Values estimated by a neural network for known or invented materials (not first-principles results).

When a (110)-oriented Al2Pd3Ti surface (space group P4/mmm, #123) is calculated with ML-r2SCAN meta-GGA, the surface energy is 1.6 J/m². When GaZr4Si (space group I422, #97) is calculated with ML-r2SCAN meta-GGA, the predicted band gap is 0.0 eV. When C8H9AuN2Te (space group P21) is calculated with ML-HSE06 hybrid DFT, the predicted band gap is 2.9 eV. We ran ML-r2SCAN+rVV10 on CaCd13Br24F2 (space group Pnma) (at 300 K) and found that its isotopically pure lattice thermal conductivity is 0.5 W/(m K). When a single copper impurity atom in elemental manganese (space group P4132, #213) is calculated with ML-r2SCAN meta-GGA, the heat of solution from its element is 0.0 eV. We ran ML-r2SCAN with hybrid band edges on the a-Sc0.7Mg0.3O1.35–Si interface (remark: a learned potential made the glass; this method failed a lab check) and found that its electron barrier is 1.7 eV. We ran ML-r2SCAN+rVV10 on a learned potential's paths on migration of the S vacancy in lead monosulfide (space group Fm-3m, #225) (ion charge: -2, path: the easiest) and found that its migration barrier is 1.6 eV. When migration of the Al vacancy in AlScZnO4 (space group Imma, #74) (ion charge: 2, path: the easiest) is calculated with ML-r2SCAN on a learned potential's paths, the migration barrier is 1.6 eV. We ran ML-r2SCAN with HSE06 band edges on a Ta2C/Si (111) Schottky contact (remark: this method failed a lab check) and found that its electron barrier is 0.4 eV. When Au (001) on TiSi2 (111) (C49 type) is calculated with ML-r2SCAN+rVV10 (remark: this method failed a lab check), the work of separation is 2.4 J/m². When non-crystalline 90.1SiO2·7.7B2O3·2.2In2O3 is calculated with ML-r2SCAN+rVV10 (remark: a learned potential made the glass), the density is 2.3 g/cm³. When AcMgGa3 (space group I-4m2) is calculated with ML-r2SCAN meta-GGA, the predicted band gap is 0.0 eV. When amorphous Sb43Hf28S29 is calculated with ML-r2SCAN+rVV10 (remark: a learned potential made the glass), the formation energy is -0.7 eV/atom. We ran ML-r2SCAN meta-GGA on a ScPd2Ga/CdSe (10-10) Schottky contact and found that its interface energy is -0.2 J/m². We ran ML-r2SCAN+U on SrCrP4PdO14 (space group Pm, #6) and found that its bulk modulus is 61 GPa. We ran ML-r2SCAN meta-GGA on HfCoYN3 (space group R3m, #160) and found that its hole mass is 2.1 m_e.